Estimated by a model fitted to DFT

Q: What does estimated r2SCAN+rVV10 give for the Al(100)/NdSb(100) interface?
A: The work of separation (WoS) is 1.2 J/m2.

Task: estimate the estimated r2SCAN+rVV10 result for the ferroelectric orthorhombic ZrO2(100)/HoN(100) interface.
Answer: work of separation (WoS) 1.65 J/m2

Q: What does estimated r2SCAN+rVV10 give for P-3m1 ZrS2(0001) on P-421m BaSe3(100)?
A: The work of separation (WoS) is 0.24 J/m2.

Q: What does estimated r2SCAN+rVV10 give for the TiN(100)/TaAs2(20-1) interface?
A: The work of separation (WoS) is 1.32 J/m2.

Q: What does estimated r2SCAN+rVV10 give for Nb(110) on Ti-ended Ti2SC(0001) (211 MAX structure) (remark: this method has passed no lab check, and failed one on pairs that react)?
A: The interfacial cleavage energy is 4.22 J/m2.

Q: What does estimated r2SCAN+rVV10 give for the TaB(010)/Dy(10-10) interface?
A: The work of separation (WoS) is 3.74 J/m2.

Task: estimate the estimated r2SCAN+rVV10 result for P-6m2 MoP(0001) on Fm-3m Ag(111).
Answer: work of separation (WoS) 2.96 J/m2

Q: What does estimated r2SCAN+rVV10 give for the MgPd(111)/Pt(100) interface?
A: The work of separation (WoS) is 3.75 J/m2.